Learned estimates of DFT results for possibly hypothetical materials (not first-principles results):

ML-r2SCAN+rVV10 run on PrHI2 (P63/mmc) finished: Tr(κL)/3 of the isotopically pure material at 300 K (BTE, r2SCAN functional) = 5.9 W/mK
ML-DFT (r2SCAN) run on AgAlCr4S8 (F-43m) finished: Tr(κL)/3 of the isotopically pure material at 300 K (BTE, r2SCAN functional) = 8.8 W/mK
ML-r2SCAN+U run on F₄Li₂V (I4/mmm, No. 139), at 300 K finished: isotopically pure κph = 5.5 W/mK
ML-r2SCAN+rVV10 run on GeIn₂Te₄ (P1, No. 1), temperature: 300 finished: Tr(κL)/3 of the isotopically pure material at 300 K (BTE, r2SCAN functional) = 0.87 W/mK
ML-DFT (r2SCAN) run on O₅Sc₂Sn₂ (R3̄m, No. 166), at 300 K finished: isotopically pure κph = 6.8 W/mK
ML-r2SCAN+rVV10 run on As₄PtSi₂ (R3̄, No. 148), at 300 K finished: isotopically pure κph = 21.4 W/mK
ML-r2SCAN+D4 run on AsCsS₃ (P1̄, No. 2) finished: Tr(κL)/3 of the isotopically pure material at 300 K (BTE, r2SCAN functional) = 0.46 W/mK
ML-DFT (r2SCAN) run on Cu₂Ge₂HgS₆Tl (P4cc, No. 103), temperature: 300 finished: Tr(κL)/3 of the isotopically pure material at 300 K (BTE, r2SCAN functional) = 0.48 W/mK
ML-r2SCAN+rVV10 run on SrYAgS3 (Cmcm), at 300 K finished: isotopically pure κph = 1.57 W/mK
ML-DFT (r2SCAN) run on AlNbO3 (P-6m2), at 300 K finished: isotopically pure κph = 45 W/mK
ML-DFT (r2SCAN) run on F₁₁GdZr₂ (Ibam, No. 72), at 300 K finished: isotopically pure κph = 1.27 W/mK
ML-DFT (r2SCAN) run on Be2Si2Sb3P (C2), at 300 K finished: isotopically pure κph = 57 W/mK